formula; symmetry; functional; ω_p [eV]
Ca-La-Ga-Cu compound Ca₄La₄Ga₁₀Cu₃; C2/m; ML-r2SCAN meta-GGA; 2.37